Estimated by a model fitted to DFT

- AlN in P63mc, interstitial Sb diffusion, wurtzite, charge 0: ML-r2SCAN migration energy 1.34 eV
- rutile TiO2 in P42/mnm, vacancy on the Ti site paired with a Fe interstitial: estimated HSE06 (remark: shallow levels aren't counted) transition level below conduction band (+3/+2) 2.65 eV